# ML estimates for real and hypothetical materials (not simulated directly)

HoZn₃ [Pnma], (100) surface plane by ML-DFT (r2SCAN) => E_surf 1.39 J/m2